Predictions of a model fitted to DFT for possibly hypothetical materials

ML-r²SCAN predicts that a (110)-oriented surface of tetragonal BaLa2O4 (I-42d) has a surface energy of 0.9 J/m2.

ML-HSE predicts that amorphous Sb65Si35 (remark: a learned potential made the glass) has an estimated gap without tail states of 1.4 eV.

an ML model of the study of adsorption in HSE06+D4 (starting from r2SCAN+rVV10's structures) gives the (001) surface of Cr2Ag (I4/mmm) an adsorption energy of H by HSE06+D4 of 0.0 eV.

an ML model of the study of a defect (r2SCAN, against HSE06's band edges) gives the point defect H_i in hexagonal BaO (P63/mmc) (remark: further charges may be stable) a defect's formation energy in mid-gap, under the growth that favours it of 0.7 eV.

ML-r²SCAN predicts that a neutral Pd vacancy in La3PdZn2 (Pnma) (Pd-rich) has a defect formation energy of 2.0 eV.

ML-r2SCAN+rVV10 with HSE06 band edges gives the rock salt-structured NaCl (110)–Cr (110) interface an electron barrier of 1.7 eV.

ML-r2SCAN+rVV10 gives amorphous SiO2-Al2O3-WO3 (molar ratio 53.8:17:29.2) (remark: a learned potential made the glass) a density of 3.5 g/cm³.

ML-r2SCAN+rVV10 predicts that amorphous Ga70Y19Ba11 oxynitride with 27% N (remark: a learned potential made the glass) has a Young's modulus of 99 GPa.

ML-GW (G0W0 from r2SCAN) predicts that monoclinic CaMgAg4Ge2Te4Se4 (C2/c) has an estimated band gap of 1.2 eV.

ML-r2SCAN+rVV10 predicts that a (11-20)-oriented surface of hexagonal Y6RuSb2 (P-62m) has a work function of 3.0 eV.

ML-r2SCAN+rVV10 with HSE06 band edges predicts that Os(0001) on CaTiO3(100) (orthorhombic perovskite structure) has an electron barrier of 0.3 eV.

ML-r2SCAN+rVV10 predicts that PtI4 in bilayer form (remark: this method failed a lab check) has a work of separation of 0.27 J/m².

ML-r2SCAN+rVV10 gives an α2-Ti3Al (0001)/zinc-blende AlSb (110) junction (remark: this method failed a lab check) a work of separation of 2.2 J/m².

an ML model of the study of a defect (r2SCAN, against HSE06's band edges) gives the point defect Ge_Se in orthorhombic Sc2Se3 (Fddd) (remark: further charges may be stable) a defect's formation energy in mid-gap, under the growth that favours it of 2.0 eV.

ML-r²SCAN gives orthorhombic Sr16YZr18WN4 (Pmn21) a bulk modulus of 36 GPa.

ML-r2SCAN+rVV10 predicts that bilayer CrSe2 (remark: this method failed a lab check) has a work of separation of 0.44 J/m².

ML-r2SCAN+rVV10 with HSE06 band edges gives the point defect Ni_Mg in monoclinic MgZn2Te3 (Cc) (remark: further charges may be stable) a transition level above valence band (0/-1) of 1.4 eV.

ML-r²SCAN gives W in dilute solid solution in Al a heat of solution from its element of -0.1 eV.

ML-HSE06 + SOC predicts that the Zn0.9375Mg0.0625S0.6875Te0.3125–Ge heterointerface on a (001) Ge0.90625Sn0.09375 substrate (remark: this method failed a lab check) has an electron barrier from the first layer into the second of -0.2 eV.

ML-vdW-DF-cx predicts that the (01-15) surface of K4UPu3S8 (R-3m) has a work function of 2.8 eV.

ML-r²SCAN gives a (011)-oriented surface of orthorhombic Mg2Si5O12 (I222) an ionization energy of 7.0 eV.

ML-r2SCAN+rVV10 with HSE06 band edges gives the fluorite-structured ThO2 (110)–CuAu (101) interface an electron barrier of 3.6 eV.

ML-HSE predicts that Li2Sr4(O2)5 (C2/m) has an estimated band gap of 4.6 eV.

ML-r2SCAN+rVV10 with HSE06 band edges predicts that monolayer SnS contacted by Ta (111) (remark: this method failed a lab check) has an electron barrier of 0.9 eV.